Estimated by a model fitted to DFT

* ZrO2 (P4_2/nmc), interstitial Fe diffusion, tetragonal, 3+ charge state: ML-r2SCAN migration barrier 2.26 eV
* antiferrodistortive SrTiO3, substitutional Na on the Sr site adjacent to substitutional Cu on the Sr site: ML-estimated HSE06 (remark: shallow levels aren't counted) transition level above valence band (-1/-2) 1.18 eV
* 4H-SiC (P63mc), Ag on C's site next to Ca on Si's site: ML-predicted HSE06 binding energy (positive if they attract) (Ag_C(0) + Ca_Si(-1) → Ag_C–Ca_Si(-1)) 2.39 eV
* rhombohedral LaAlO3, La vacancy adjacent to substitutional Re on the Al site: ML-predicted HSE06 binding energy (positive if they attract) (Re_Al(-1) + v_La(-3) → Re_Al–v_La(-4)) -0.29 eV
* 2H-WS2 (P6_3/mmc), substitutional Zn on the W site adjacent to substitutional Te on the S site: estimated HSE06 binding energy (positive if they attract) (Fermi level at the valence band's top) 0.61 eV
* zinc-blende GaAs (F-43m), Fe on Ga's site next to Sn on Ga's site: ML-estimated HSE06 binding energy (positive if they attract) (Fe_Ga(-1) + Sn_Ga(+1) → Fe_Ga–Sn_Ga(0)) 0.32 eV
* rutile TiO2 (P4_2/mnm), substitutional Mg on the Ti site adjacent to substitutional As on the O site: ML-estimated HSE06 (remark: shallow levels aren't counted) transition level above valence band (-2/-3) 2.16 eV
* hexagonal La2O3 (P-3m1), Mn on La's site next to W on La's site: ML-estimated HSE06 (remark: shallow levels aren't counted) transition level above valence band (-3/-4) 4.96 eV